# Surrogate-model predictions for real and hypothetical materials (not calculations)

compound	method	remark	work of separation [J/m^2]
hexagonal CdSe(10-10) on orthorhombic Te2SO7(010)	ML-r2SCAN+rVV10	this method failed a lab check	0.17
cubic TmN(100) on tetragonal AlInP2(100) [zincblende (110)]	ML-r2SCAN+rVV10	this method failed a lab check	0.88
rhombohedral Cr2O3(0001) on tetragonal CuInTe2(110)	ML-r2SCAN+rVV10	this method failed a lab check	0.68
tetragonal In(110) on trigonal CaMg2Sb2(0001)	ML-r2SCAN+rVV10	this method failed a lab check	0.75
P63/mcm Nb5N6(0001) on P63/mmc BaAgP(11-20), fit 2	ML-r2SCAN+rVV10	this method failed a lab check	1.67
cubic Co(111) on tetragonal CoF2(100)	ML-r2SCAN+rVV10	this method failed a lab check	1.17
orthorhombic Ba3P4(010) on cubic NaCl(100)	ML-r2SCAN+rVV10	this method failed a lab check	0.34
tetragonal SrO2(001) on cubic KCl(100)	ML-r2SCAN+rVV10	this method failed a lab check	0.30
cubic Au(111) on cubic YPt2(100)	ML-r2SCAN+rVV10	this method failed a lab check	2.86
cubic NaF(100) on hexagonal Zr(0001)	ML-r2SCAN+rVV10	this method failed a lab check	0.83
tetragonal YSi2(001) on trigonal SnS2(0001)	ML-r2SCAN+rVV10	this method failed a lab check	0.80
cubic NiO(100) on cubic SrTiO3(110)	ML-r2SCAN+rVV10	this method failed a lab check	0.90
cubic Ti3InN(100) on orthorhombic FeSe2(001)	ML-r2SCAN+rVV10	this method failed a lab check	2.75
cubic Ar(111) on orthorhombic BaPdS2(010), coincidence cell 2	ML-r2SCAN+rVV10	this method failed a lab check	0.18
Pbca HfO2(010) on C2/m NbSb2(20-1)	ML-r2SCAN+rVV10	this method failed a lab check	1.02
P63/mmc NbSe2(0001) on Fm-3m Co(100)	ML-r2SCAN+rVV10	this method failed a lab check	1.81
orthorhombic Cu3Al(001) on tetragonal CuGaS2(101)	ML-r2SCAN+rVV10	this method failed a lab check	1.25
cubic Mg3P2(110) on orthorhombic RuAs2(010)	ML-r2SCAN+rVV10	this method failed a lab check	1.30
cubic RuAl(100) on orthorhombic MgB7(001)	ML-r2SCAN+rVV10	this method failed a lab check	5.01
cubic BaSe(100) on orthorhombic SrZrO3(010)	ML-r2SCAN+rVV10	this method failed a lab check	1.12
Pnma Co2Si(101) on P-4m2 AlGaAs2(100) [zincblende (110)]	ML-r2SCAN+rVV10	this method failed a lab check	2.53
Pnma ThS2(001) on P63/mmc GaS(0001)	ML-r2SCAN+rVV10	this method failed a lab check	0.32
P31c Ge3N4(10-10) on Ia-3d Y3Al5O12(110)	ML-r2SCAN+rVV10	this method failed a lab check	2.49
cubic GaP(110) on cubic Cr3Si(110)	ML-r2SCAN+rVV10	this method failed a lab check	3.53
orthorhombic AgCuS(110) on orthorhombic CaTiO3(010)	ML-r2SCAN+rVV10	this method failed a lab check	0.82
Fm-3m TiN(100) on Fm-3m Cu(100)	ML-r2SCAN+rVV10	this method failed a lab check	1.78
cubic YH2(111) on cubic YNiSb(110)	ML-r2SCAN+rVV10	this method failed a lab check	1.44
cubic PbF2(110) on tetragonal BaSe3(001)	ML-r2SCAN+rVV10	this method failed a lab check	0.33
tetragonal HfH2(101) on orthorhombic Si2CN4(100)	ML-r2SCAN+rVV10	this method failed a lab check	1.62
orthorhombic SrSnO3(010) on tetragonal InGaAs2(001) [zincblende (100)]	ML-r2SCAN+rVV10	this method failed a lab check	1.50
cubic Li(100) on tetragonal Fe2B(001), coincidence cell 3	ML-r2SCAN+rVV10	this method failed a lab check	2.60
orthorhombic DyCl3(010) on cubic La2O3(110)	ML-r2SCAN+rVV10	this method failed a lab check	0.27